Predictions of a model fitted to DFT (not calculations).

When Mg$_3$P$_2$ (space group I$\bar{4}$2d) is calculated with ML-r2SCAN+rVV10, the in-plane (ab) hole effective mass is 1.47 mₑ.

When Cs$_2$WSeF$_5$ (space group I4mm) is calculated with ML-r2SCAN+U+rVV10, the in-plane (ab) hole effective mass is 15.9 mₑ.

We ran ML-r2SCAN+rVV10 on Rb$_3$YZr$_7$Cl$_{20}$ (space group R$\bar{3}$c) and found that its in-plane (ab) hole effective mass is 7.3 mₑ.

We ran ML-r2SCAN on K$_3$BeF$_5$ (space group I4/mcm) and found that its in-plane (ab) hole effective mass is 7.7 mₑ.

When Pa(SO$_4$)$_2$F (space group P$\bar{3}$m1) is calculated with ML-r2SCAN, the in-plane (ab) hole effective mass is 4.5 mₑ.

When CsZrClO$_6$ (space group P312) is calculated with ML-r2SCAN, the in-plane (ab) hole effective mass is 6.4 mₑ.

We ran ML-r2SCAN+rVV10 on TlBiS2 (space group R-3m) and found that its in-plane (ab) hole effective mass is 0.254 mₑ.

When BaV2O6 (space group P-31m) is calculated with ML-r2SCAN, the in-plane (ab) hole effective mass is 1.23 mₑ.

We ran ML-r2SCAN+rVV10 on Cs2PdI2F4 (space group No. 139) and found that its in-plane (ab) hole effective mass is 1.91 mₑ.

When CaI$_2$ (space group P4$_2$/mnm) is calculated with ML-r2SCAN+rVV10, the in-plane (ab) hole effective mass is 1.65 mₑ.

When FrKNa$_2$Co$_2$O$_4$ (space group R$\bar{3}$m) is calculated with ML-r2SCAN, the in-plane (ab) hole effective mass is 10.7 mₑ.

We ran ML-r2SCAN on Li$_2$SO$_3$ (space group P$\bar{3}$) and found that its in-plane (ab) hole effective mass is 6.7 mₑ.

When K2Ti2Pt2Se7 (space group P-3m1) is calculated with ML-r2SCAN, the in-plane (ab) hole effective mass is 0.89 mₑ.

We ran ML-r2SCAN on K$_3$VO$_3$Se (space group R3c) and found that its in-plane (ab) hole effective mass is 17.7 mₑ.

We ran ML-r2SCAN+rVV10 on K$_2$Li$_2$TeS (space group P4mm) and found that its in-plane (ab) hole effective mass is 0.67 mₑ.

When Fr$_2$PaSbO$_6$ (space group R$\bar{3}$) is calculated with ML-r2SCAN, the in-plane (ab) hole effective mass is 2.54 mₑ.

We ran ML-r2SCAN on SrH$_2$Se$_2$ (space group P$\bar{3}$1m) and found that its in-plane (ab) hole effective mass is 1.46 mₑ.

We ran ML-r2SCAN+rVV10 on Li$_2$SnCl$_6$ (space group P4/mnc) and found that its in-plane (ab) hole effective mass is 2.90 mₑ.

We ran ML-r2SCAN+rVV10 on ScBVSe4 (space group P4/nnc) and found that its in-plane (ab) hole effective mass is 2.26 mₑ.

When BaMnF$_4$ (space group I4$_1$/a) is calculated with ML-r2SCAN+U, the in-plane (ab) hole effective mass is 21.4 mₑ.

When NaC5AsO (space group R3m) is calculated with ML-r2SCAN, the in-plane (ab) hole effective mass is 0.97 mₑ.

When TlFe(SeO$_3$)(SeO$_4$) (space group R$\bar{3}$m) is calculated with ML-r2SCAN+U, the in-plane (ab) hole effective mass is 4.1 mₑ.

We ran ML-r2SCAN on ScHfSbO6 (space group P-31c) and found that its in-plane (ab) hole effective mass is 7.3 mₑ.

We ran ML-r2SCAN+rVV10 on Ba$_6$N$_2$Te$_3$ (space group R$\bar{3}$c) and found that its in-plane (ab) hole effective mass is 1.78 mₑ.

When V8Cl5F35 (space group P31) is calculated with ML-r2SCAN+rVV10, the in-plane (ab) hole effective mass is 27.8 mₑ.

We ran ML-r2SCAN+U on CrIrSbO6 (space group P42nm) and found that its in-plane (ab) hole effective mass is 2.94 mₑ.

We ran ML-r2SCAN+rVV10 on GdOCl (space group P4/nmm) and found that its in-plane (ab) hole effective mass is 1.68 mₑ.

We ran ML-r2SCAN+U on LaMnCr$_2$O$_8$ (space group P$\bar{3}$) and found that its in-plane (ab) hole effective mass is 6.4 mₑ.

When Cs$_2$FrPaF$_8$ (space group I$\bar{4}$m2) is calculated with ML-r2SCAN, the in-plane (ab) hole effective mass is 15.8 mₑ.

We ran ML-r2SCAN on AlNbO$_4$ (space group I4$_1$md) and found that its in-plane (ab) hole effective mass is 1.79 mₑ.

We ran ML-r2SCAN on LiCuI$_2$O$_2$S$_2$ (space group P$\bar{4}$m2) and found that its in-plane (ab) hole effective mass is 1.15 mₑ.

When CuPdO$_3$ (space group R$\bar{3}$) is calculated with ML-r2SCAN+U, the in-plane (ab) hole effective mass is 3.6 mₑ.